Approximate values from a learned model.

ML-r2SCAN meta-GGA run on TiCuAgAu in P2/m finished: C44 = 46.7 GPa
ML-r2SCAN+rVV10 run on rhombohedral Sc8BTe4S3 in R-3m, No. 166 finished: C44 = 65.8 GPa
ML-r2SCAN meta-GGA run on monoclinic Rb8Te2SeS in Pm, No. 6 finished: C44 = 6.3 GPa
ML-r2SCAN meta-GGA run on monoclinic Mg2NiZn2 in C2/c, No. 15 finished: C44 = 35.1 GPa
ML-r2SCAN meta-GGA run on orthorhombic SrCaZn21Ga9AgRh2 in Imm2, No. 44 finished: C44 = 37.7 GPa
ML-r2SCAN meta-GGA run on monoclinic YHf2Ga5Sn in Cc, No. 9 finished: C44 = 63.5 GPa
ML-r2SCAN meta-GGA run on SrAgAu in C2/m finished: C44 = 23.5 GPa
ML-r2SCAN meta-GGA run on orthorhombic ZnRuOF4 in Pbcm, No. 57 finished: C44 = 33.2 GPa
ML-r2SCAN meta-GGA run on trigonal CaGaTeO6 in P-31c, No. 163 finished: C44 = 40.4 GPa
ML-r2SCAN meta-GGA run on monoclinic CaAgScCl6 in Cc, No. 9 finished: C44 = 10.9 GPa
ML-r2SCAN+rVV10 run on Nb2H3F2NO in P21/c finished: C44 = 37.3 GPa
ML-r2SCAN meta-GGA run on monoclinic TiVSc2As4 in P2/m, No. 10 finished: C44 = 87.8 GPa
ML-r2SCAN meta-GGA run on tetragonal Nb2Au in P42/mnm, No. 136 finished: C44 = 70.2 GPa
ML-r2SCAN+rVV10 and r2SCAN run on Zn4Te3S in Pc finished: C44 = 29.5 GPa
ML-r2SCAN meta-GGA run on hexagonal Ni2Sn9 in P-6m2, No. 187 finished: C44 = 16.1 GPa
ML-r2SCAN+rVV10 and r2SCAN run on rhombohedral K2Sr8Te9 in R-3m, No. 166 finished: C44 = 22.2 GPa
ML-r2SCAN meta-GGA run on tetragonal La6Sc4Ga5Se3S2 in P-4m2, No. 115 finished: C44 = 42.0 GPa
ML-r2SCAN meta-GGA run on Mn10Ir2Ru3Rh5 in C2/m finished: C44 = 120.9 GPa
ML-r2SCAN meta-GGA run on trigonal Eu2H3Br in P-3m1, No. 164 finished: C44 = 26.3 GPa
ML-r2SCAN meta-GGA run on cubic InCo2Sn in Fm-3m, No. 225 finished: C44 = 76.7 GPa
ML-r2SCAN meta-GGA run on orthorhombic Nb6MoRh in Cmmm, No. 65 finished: C44 = 61.1 GPa
ML-r2SCAN meta-GGA run on tetragonal Ca2Sc4Mn2Fe2P7 in P-42m, No. 111 finished: C44 = 49.8 GPa
ML-r2SCAN meta-GGA run on monoclinic Ca4CdO5 in C2/m, No. 12 finished: C44 = 74.1 GPa
ML-r2SCAN meta-GGA run on ScBi2 in C2/m finished: C44 = 28.6 GPa
ML-r2SCAN+rVV10 run on monoclinic ordered TiTe1.5S0.5 in Pm, No. 6 finished: C44 = 14.7 GPa
ML-r2SCAN meta-GGA run on hexagonal Y2Mn3Al in P63/mmc, No. 194 finished: C44 = 51.0 GPa
ML-r2SCAN meta-GGA run on tetragonal La2Pd4Ga3Si in P-4m2, No. 115 finished: C44 = 36.0 GPa
ML-r2SCAN meta-GGA run on orthorhombic La2Pu2CoCu3Si6 in Cmmm, No. 65 finished: C44 = 76.0 GPa
ML-r2SCAN meta-GGA run on Sr2Ca6Ge3 in P-62m finished: C44 = 20.5 GPa
ML-r2SCAN+rVV10 run on triclinic LuAl3Te12H6N6 in P-1, No. 2 finished: C44 = 11.5 GPa
ML-PBEsol+U run on rhombohedral ScAl8Bi7O24 in R3m, No. 160 finished: C44 = 76.4 GPa
ML-r2SCAN meta-GGA run on Zr2PtIn in P21/m finished: C44 = 64.0 GPa